Surrogate-model predictions

1. 4H-SiC, F–Sb complex (F_i–Sb_Si): surrogate HSE06 (remark: shallow levels aren't counted) trap depth Ec − Et (0/2+) 2.73 eV
2. monoclinic ZrO2 (P21/c), Li on Zr's site next to a vacancy of Zr: estimated HSE06 (remark: shallow levels aren't counted) trap level Et − Ev (7-/5-) 2.77 eV
3. diamond cubic Si (Fd-3m), Mn–Sn complex (Mn_i–Sn_Si): surrogate HSE06 (remark: shallow levels aren't counted) trap depth Ec − Et (+/2+) 0.8 eV
4. Cu2O (Pn-3m), vanadium migration by the interstitial mechanism, cuprite, charge +5: surrogate HSE06 migration barrier 1.01 eV